Estimates for ideal, clean interfaces

ZrW2 (100) (Fd-3m) deposited on MoS2 (0001) (P6_3/mmc) by ML-predicted r²SCAN+rVV10 (remark: this method failed a lab check: work of separation) -> separation work 1.69 J/m2
P6/mmm AlB2(0001) on P-3m1 Sb2Te(0001) by ML-predicted r²SCAN+rVV10 -> separation work 0.56 J/m2
P21/m ZrSe3(001) on Pnma GdGaO3(110) by ML-predicted r²SCAN+rVV10 -> separation work 0.57 J/m2
TiSi2 (001) (Cmcm) deposited on InSe (0001) (R3m) by ML-predicted r²SCAN+rVV10 (remark: this method failed a lab check: work of separation) -> separation work 0.42 J/m2
Al (110) (Fm-3m) deposited on La2TiO5 (001) (Pnma) by ML-predicted r²SCAN+rVV10 (remark: this method failed a lab check: work of separation) -> separation work 1.65 J/m2
Tl (10-10) (P6_3/mmc) deposited on Mo3B2 (100) (P4/mbm) by ML-predicted r²SCAN+rVV10 -> separation work 2.04 J/m2
P63/mmc La(0001) on R-3m B13C2(0001) by ML-predicted r²SCAN+rVV10 -> separation work 3.65 J/m2
TiC (100) (Fm-3m) deposited on Y5Ge3 (10-10) (P6_3/mcm) by ML-predicted r²SCAN+rVV10 -> separation work 2.13 J/m2
ThNi2 (10-10) (P6/mmm) deposited on Be (10-11) (P6_3/mmc) by ML-predicted r²SCAN+rVV10 -> separation work 4.31 J/m2
Ni3P (110) (I-4) deposited on Cs2SnCl6 (111) (Fm-3m) by ML-predicted r²SCAN+rVV10 (remark: this method failed a lab check: work of separation) -> separation work 0.5 J/m2
Pm-3m NbRh3(111) on I4/mmm WSi2(110) by ML-predicted r²SCAN+rVV10 -> separation work 5.02 J/m2
W (110) (Pm-3n) deposited on KBiS2 (10-14) (R-3m) by ML-predicted r²SCAN+rVV10 (remark: this method failed a lab check: work of separation) -> separation work 2.96 J/m2
RhSi (110) (P2_13) deposited on NiSb2 (101) (Pnnm) by ML-predicted r²SCAN+rVV10 -> separation work 1.72 J/m2
TmAu (100) (Pm-3m) deposited on BaSe (100) (Fm-3m) by ML-predicted r²SCAN+rVV10 (remark: this method failed a lab check: work of separation) -> separation work 0.93 J/m2
Mo (111) (Im-3m) deposited on InF3 (0001) (R-3c) by ML-predicted r²SCAN+rVV10 (remark: this method failed a lab check: work of separation) -> separation work 1.58 J/m2
Al(001) on Li3PO4(010) (lithiophosphate structure) by ML-predicted r²SCAN+rVV10 (remark: this method failed a lab check: a work of adhesion's change between two substrates) -> ideal work of separation (W_sep) 0.45 J/m2
Sr2Nb2O7 (010) (Cmc2_1) deposited on CaP (10-10) (P-62m) by ML-predicted r²SCAN+rVV10 -> separation work 1.14 J/m2
interface between Mo (110) and LaAlO3 (11−20) (rhombohedral perovskite type) by ML-predicted r²SCAN+rVV10 (remark: this method failed a lab check: a work of adhesion's change between two substrates) -> ideal work of separation (W_sep) 1.87 J/m2
Ca2Si (100) (Pnma) deposited on Ba3As2O8 (0001) (R-3m) by ML-predicted r²SCAN+rVV10 -> separation work 0.94 J/m2
Nb21S8 (100) (I4/m) deposited on IrSi (011) (Pnma) by ML-predicted r²SCAN+rVV10 -> separation work 3.45 J/m2
R-3m PdCoO2(01-15) on R-3m RbSmS2(0001) by ML-predicted r²SCAN+rVV10 (remark: this method failed a lab check: work of separation) -> separation work 0.67 J/m2
HoS (100) (Fm-3m) deposited on Rb2S3 (110) (Cmc2_1) by ML-predicted r²SCAN+rVV10 (remark: this method failed a lab check: work of separation) -> separation work 0.63 J/m2
Y5Si3 (0001) (P6_3/mcm) deposited on TaN (10-10) (P-6m2) by ML-predicted r²SCAN+rVV10 -> separation work 1.84 J/m2
LaZn5 (0001) (P6/mmm) deposited on VH2 (111) (Fm-3m) by ML-predicted r²SCAN+rVV10 -> separation work 1.99 J/m2